Task: estimate the ML-r2SCAN meta-GGA result for Sr3Fe/amorphous HfSiO4 (remark: a learned potential made the glass).
Answer: work of adhesion Wad for rigid separation 2.55 J/m²

Task: estimate the ML-r2SCAN meta-GGA result for Nb3Hf/amorphous Al2O3, with 2 interfacial O atoms per nm² (remark: a learned potential made the glass).
Answer: work of adhesion Wad for rigid separation 2.86 J/m²

Q: What does ML-r2SCAN meta-GGA give for largely disordered CaOs/amorphous Al2O3 (remark: a learned potential made the glass)?
A: The work of adhesion Wad for rigid separation is 3.57 J/m².

Q: What does ML-r2SCAN meta-GGA give for crystalline Ta3Ni/amorphous Al2O3 (remark: a learned potential made the glass)?
A: The work of adhesion Wad for rigid separation is 3.27 J/m².

Task: estimate the ML-r2SCAN meta-GGA result for crystalline RuTa/amorphous Al2O3 (remark: a learned potential made the glass).
Answer: work of adhesion Wad for rigid separation 3.14 J/m²

Task: estimate the ML-r2SCAN meta-GGA result for Sc3Cu/amorphous ZrO2 (remark: a learned potential made the glass).
Answer: work of adhesion Wad for rigid separation 4.75 J/m²

Task: estimate the ML-r2SCAN meta-GGA result for Ir3Hf/amorphous HfSiO4 (remark: a learned potential made the glass).
Answer: work of adhesion Wad for rigid separation 1.77 J/m²

Q: What does ML-r2SCAN meta-GGA give for AuNi/amorphous HfSiO4 (remark: a learned potential made the glass)?
A: The work of adhesion Wad for rigid separation is 0.44 J/m².

Q: What does ML-r2SCAN meta-GGA give for crystalline TiW/amorphous Al2O3 (remark: a learned potential made the glass)?
A: The work of adhesion Wad for rigid separation is 3.61 J/m².

Task: estimate the ML-r2SCAN meta-GGA result for largely disordered Ru3Os on amorphous Al2O3 (remark: a learned potential made the glass).
Answer: work of adhesion Wad for rigid separation 1.57 J/m²

Task: estimate the ML-r2SCAN meta-GGA result for crystalline Ru3La/amorphous HfO2 (remark: a learned potential made the glass).
Answer: work of adhesion Wad for rigid separation 2.99 J/m²

Task: estimate the ML-r2SCAN meta-GGA result for Ru3Si on amorphous ZrO2 with 7 O/nm² between them (remark: a learned potential made the glass).
Answer: work of adhesion Wad for rigid separation 2.61 J/m²

Task: estimate the ML-r2SCAN meta-GGA result for largely disordered WZr/amorphous HfSiO4, with 2 interfacial O atoms per nm² (remark: a learned potential made the glass).
Answer: work of adhesion Wad for rigid separation 2.75 J/m²

Q: What does ML-r2SCAN meta-GGA give for crystalline Au3Ta/amorphous Al2O3, with 7 interfacial O atoms per nm² (remark: a learned potential made the glass)?
A: The work of adhesion Wad for rigid separation is 2.85 J/m².

Q: What does ML-r2SCAN meta-GGA give for Al3Hf/amorphous HfO2, with 7 interfacial O atoms per nm² (remark: a learned potential made the glass)?
A: The work of adhesion Wad for rigid separation is 3.13 J/m².

Q: What does ML-r2SCAN meta-GGA give for crystalline Nb3CrC4/amorphous Al2O3 (remark: a learned potential made the glass)?
A: The work of adhesion Wad for rigid separation is 1.08 J/m².

Q: What does ML-r2SCAN meta-GGA give for Pt3Y/amorphous SiO2 (remark: a learned potential made the glass)?
A: The work of adhesion Wad for rigid separation is 1.16 J/m².

Q: What does ML-r2SCAN meta-GGA give for Ga3Os/amorphous HfSiO4 (remark: a learned potential made the glass)?
A: The work of adhesion Wad for rigid separation is 0.53 J/m².

Q: What does ML-r2SCAN meta-GGA give for Sn3Ta on amorphous HfO2 (remark: a learned potential made the glass)?
A: The work of adhesion Wad for rigid separation is 0.54 J/m².

Task: estimate the ML-r2SCAN meta-GGA result for Sc3Ir/amorphous ZrO2 (remark: a learned potential made the glass).
Answer: work of adhesion Wad for rigid separation 4.16 J/m²

Q: What does ML-r2SCAN meta-GGA give for crystalline V3ScN4/amorphous SiO2 (remark: a learned potential made the glass)?
A: The work of adhesion Wad for rigid separation is 0.81 J/m².

Task: estimate the ML-r2SCAN meta-GGA result for Co3Lu/amorphous HfO2, with 7 interfacial O atoms per nm² (remark: a learned potential made the glass).
Answer: work of adhesion Wad for rigid separation 3.78 J/m²

Q: What does ML-r2SCAN meta-GGA give for Cu3Sn/amorphous SiO2 (remark: a learned potential made the glass)?
A: The work of adhesion Wad for rigid separation is 0.06 J/m².

Task: estimate the ML-r2SCAN meta-GGA result for Ru3Cu/amorphous HfO2 (remark: a learned potential made the glass).
Answer: work of adhesion Wad for rigid separation 1.85 J/m²